ML-r²SCAN predicts that Li3Ca5Ag3Pd in P4mm has a formation enthalpy of -0.26 eV per atom.